Properties predicted by machine learning for known or invented materials (not first-principles results).

| Crystal | Symmetry | System | Functional | Result |
|---|---|---|---|---|
| Ba1 Pt4 Sn12 | Im-3 | - | ML-r²SCAN | interband part of Im ε(ω) at a photon energy of 1 eV 45.0 |
| Mn1 S7 Sb2 Zn3 | P-43m | at 300 kelvin | ML-r2SCAN+rVV10 | median mean free path (MFP) of heat-conducting phonons 73 nm |
| Rb2 S6 U2 Zr1 | C2/m | - | ML-r2SCAN+rVV10 | abs(P(E_F)) 88.9 % |
| In18 Ir21 Nb1 Ta3 Tb12 | Ima2 | - | ML-r²SCAN | SOC-corrected formation energy -0.66 eV atom⁻¹ |
| α-Na2MgPb(0001) slab | - | - | ML-r²SCAN | mean of the two principal surface stresses (tension positive) 0.30 N/m |
| CrRu7 | P-6m2 | - | ML-r²SCAN | intensity reflection coefficient at 633 nm 68.6 % |
| Al2 Pt2 Rh3 | Cmmm | - | ML-r²SCAN | max. plasma freq. 5.91 eV |
| In2 O5 Sr2 | Pnma | - | ML-r²SCAN | refractive index anisotropy (Δn) 0.042 |